compound, space group, system, theory, remark, result
titanium iron germanide TiFe3Ge2, P6_3/mmc, (0001) face, ML-RPBE, -, adsorption energy of CH3 by RPBE 0.33 eV
Ag, P6_3/mmc, dilute limit of Pt doping, ML-r2SCAN, -, heat of solution from its element 0.01 eV
copper platinum oxide CuPtO2, Cmme, "Pt_{i} diffusion, ion charge: 2, path: the easiest", ML-r2SCAN+U on a learned potential's paths, -, migration barrier 0.76 eV
(210) KSrTiTaO6 surface, F-43m, -, ML-r2SCAN+rVV10, -, surface energy 1.47 J/m2
barium copper sulfide BaCu2S2, Pm, -, ML-r2SCAN+rVV10, without LO-TO splitting, highest zone-center phonon 314 cm-1
(100) W4SiTe8 surface, F-43m, -, ML-RPBE, -, adsorption energy of H by RPBE -0.18 eV
"Cmcm Fe3Al2Si4 (001) on a P6_422 TaSi2 (0001) substrate, coincidence cell 2", -, -, ML-r2SCAN+rVV10, this method failed a lab check, work of separation 4.08 J/m²
Na2Cr(ThO3)(PO4), Cc, -, ML-r2SCAN+U, -, hole mass 16.1 m_e
Si12H13F3N2O5, C2/c, -, ML-r2SCAN+rVV10, -, electron effective mass 3.0 m_e
(010) CuMgAs2O7 surface, P2_1/c, -, ML-r2SCAN, -, surface energy 0.77 J/m2
(0001) K2GeTeO6 surface, P-31c, from the bulk band edges, ML-r2SCAN, -, ionization potential 4.16 eV
Ba(110) on Mo2N(001) (anti-anatase structure), -, -, ML-r2SCAN+rVV10, this method failed a lab check, work of separation 1.73 J/m²
(311) ordered CaSe0.25Te0.75 surface, P-43m, -, ML-r2SCAN+rVV10, -, surface energy 0.55 J/m2
CdSe (0001) contacted by Ta2Co, -, -, ML-r2SCAN, -, interface energy 0.57 J/m²
"Si/Si1−xGex (x = 0.625) heterostructure, (001) orientation, at the in-plane lattice constant of GaAs", -, -, ML-HSE06 + spin-orbit coupling, this method failed a lab check, hole barrier from the first layer into the second -0.32 eV
HZO glass (Hf:Zr = 97:3), -, -, ML-r2SCAN+rVV10, a learned potential made the glass, Young's modulus 152 GPa
"GaAs1−xSbx (x = 0.5)/GaAs1−xSbx (x = 0.125) heterostructure, (110) orientation, at the in-plane lattice constant of Ge", -, -, ML-HSE06 + spin-orbit coupling, this method failed a lab check, electron barrier from the first layer into the second -0.05 eV
palladium scandium sulfide Pd3Sc2S6, I-43m, -, ML-r2SCAN+rVV10, -, electron effective mass 0.89 m_e
barium vanadium oxide BaVO3, Cm, (001) face, ML-r2SCAN, -, surface energy 0.79 J/m2
terbium palladium germanide Tb2PdGe2, Pmmn, -, ML-r2SCAN, -, formation energy -1.01 eV/atom
ZTO glass (Sn:Zn = 86:14), -, -, ML-r2SCAN+rVV10, a learned potential made the glass, formation energy -1.72 eV/atom
KGeON, Pca2_1, -, ML-r2SCAN, -, electronic permittivity by r2SCAN 3.34
francium nickel phosphide Fr2NiP2, Cmcm, -, ML-HSE06, -, predicted band gap 1.59 eV
Mg4GaAgSeS5, I-42m, (111) surface, ML-r2SCAN, -, ionization potential 5.79 eV
lanthanum tin germanide La2SnGe2, P4/mbm, (301) face, ML-r2SCAN, -, work function 3.37 eV
calcium copper telluride Ca2Cu2Te3, P-3m1, -, ML-r2SCAN and HSE06, -, electronic permittivity 7.50
Fm-3m Al(111) on P-3m1 CaMg2N2(10-11), -, -, ML-r2SCAN+rVV10 with HSE06 band edges, this method failed a lab check, electron barrier 1.67 eV
"WNi4 on Si(110), with segregated As", -, -, ML-r2SCAN with HSE06 band edges, this method failed a lab check, electron barrier 0.44 eV
amorphous Hf37Si36Zr27 oxide, -, -, ML-r2SCAN+rVV10, a learned potential made the glass, density 5.69 g/cm³
B25.7Si17.1O26.3N30.9 glass, -, -, ML-r2SCAN+rVV10, a learned potential made the glass, Young's modulus 105 GPa
manganese lanthanum oxide MnLa2O4, R-3, -, "ML-r2SCAN, quasi-harmonic to first order", -, mean linear thermal expansion at 300 K by r2SCAN 8.1 10⁻⁶/K
Pc Ag2ZnSiS4(010) on P63/mmc MoTe2(0001), -, -, ML-r2SCAN+rVV10 with HSE06 band edges, -, valence offset (film less substrate) -1.35 eV